# Approximate values from a learned model for possibly hypothetical materials (not calculations)

Ba2Ta2O5N (P4/mmm, no. 123)
functional: ML-r2SCAN
shear modulus of elasticity: 119 GPa

double-layer ZnGa2Te4
functional: ML-r2SCAN+rVV10
remark: this method failed a lab check
work of adhesion (Wad): 0.280 J m⁻²

ZrSnO3 (R-3, no. 148), Nb_Zr center
functional: an ML model of the study of a defect (r2SCAN+rVV10, against HSE06's band edges)
remark: further charges may be stable
E_form (mid-gap Fermi level, growth conditions favoring the defect): 0.77 eV

NbPt2–AlGaN2 (10-10) interface
functional: ML-r2SCAN
interface energy: 1.92 J m⁻²

BeB2O4(1 1 1) (P2_1/c, no. 14), from the bulk band edges
functional: ML-HSE06
ionization potential (IP): 9.27 eV

tantalum (110)/yttrium oxyfluoride (0001) (rhombohedral oxyfluoride structure)
functional: ML-r2SCAN+rVV10 with HSE06 band edges
n-type Schottky barrier: 2.40 eV

Pt2Cu2Zn7 (Imm2, no. 44)
functional: ML-r2SCAN, from the Fermi surface
average plasma frequency: 6.20 eV

ScTaO4 (I4_1md, no. 109)
functional: ML-r2SCAN, quasi-harmonic to first order
r²SCAN orientation-averaged coefficient of linear thermal expansion at room temperature: 3.8 ppm/°C

amorphous 77.3SnO₂·15.3Nb₂O₅·7.4Ga₂O₃
functional: ML-r2SCAN
remark: a learned potential made the glass
static dielectric constant: 15.7

C (P63/mmc), dilute Sn solute
functional: ML-r2SCAN+rVV10
enthalpy of solution from the pure element: 7.28 eV

Sr3ScP3(0 0 1) (Pnma, no. 62)
functional: ML-r2SCAN
γ_surf: 0.63 J m⁻²

Mg3Au2Pd (I-4m2), (116) surface
functional: ML-r2SCAN
work function: 4.04 eV